A fitted model's guesses for materials that may not exist (not simulated directly).

Formula, Functional, Interface dipole potential step ΔV [eV]
Ge2ON2(110)/AlAs(110), ML-r2SCAN+rVV10, -0.01
Fm-3m Cu(111) on P63/mmc BaAgSb(10-10), ML-r2SCAN+rVV10, 1.27
ScSe(100)/YNiBi(110), ML-r2SCAN+rVV10, -0.51
Immm LiC(101) on Pnma Sb2Se3(100), ML-r2SCAN+rVV10, -0.28
"WS2(0001)/KBr(110), fit 2", ML-r2SCAN+rVV10, 0.19
ZrTe3(001)/La3TaO7(001), ML-r2SCAN+rVV10, 0.37
P42/mnm MoO2(001) on I41/a BaAu2O4(112), ML-r2SCAN+rVV10, -0.80
"Sr2Ta2O7(010)/AlF3(0001), fit 2", ML-r2SCAN+rVV10, -2.85
IrO2(100)/Na2S(111), ML-r2SCAN+rVV10, 2.85
CuAl2(110)/CdZnTe2(100) [zincblende (110)], ML-r2SCAN+rVV10, 0.01
Ir(111)/NaInSe2(01-12), ML-r2SCAN+rVV10, 1.39
TiAl3(112)/Y3TaO7(100), ML-r2SCAN+rVV10, 2.41
cubic GaN(110)/Cu2MgSiSe4(010), ML-r2SCAN+rVV10, -0.10
Bi2Te2Se(0001)/Ca2AsI(0001), ML-r2SCAN+rVV10, 0.19
PbF4(001)/BaPdS2(010), ML-r2SCAN+rVV10, 4.36
Sc2S3(001)/ZrOS(110), ML-r2SCAN+rVV10, -0.29
Bi2TeO6(010)/BaSnO3(110), ML-r2SCAN+rVV10, 0.71
CuBS2(103)/Sb2S3(100), ML-r2SCAN+rVV10, 0.62
I4/mmm Ba2PbO4(110) on R-3m Ba3V2O8(01-12), ML-r2SCAN+rVV10, 0.44
C2/c Bi2Ti4O11(100) on I-42d CaGeN2(110), ML-r2SCAN+rVV10, 0.33
Ibam SiS2(100) on P42/nmc HfO2(101), ML-r2SCAN+rVV10, -0.46
CaPtO3(011)/NbRuSb(110), ML-r2SCAN+rVV10, 1.33
Nb3Se4(11-20)/AgAlTe2(110), ML-r2SCAN+rVV10, -0.12
BiTaO4(010)/Ca3AsN(110), ML-r2SCAN+rVV10, 0.38
"LaFeO3(100)/ZnAl2O4(110), fit 2", ML-r2SCAN+rVV10, -1.22
InTaO4(110)/Ca2GeO4(010), ML-r2SCAN+rVV10, 1.51
SrAu2O4(112)/SrSiO3(10-1), ML-r2SCAN+rVV10, 0.50
ZrRh3(110)/PbBr2(001), ML-r2SCAN+rVV10, 0.14
"Cu2HgSiTe4(110)/GaPO4(10-10), fit 3", ML-r2SCAN+rVV10, -0.81
"tetragonal HfO2(101)/GaAs(100), fit 2", ML-r2SCAN+rVV10, -0.71
AlSb(110)/SnSe(100) [Pnma], ML-r2SCAN+rVV10, 0.51
P63/mmc CuScO2(11-22) on F-43m GaAs(110), ML-r2SCAN+rVV10, -0.85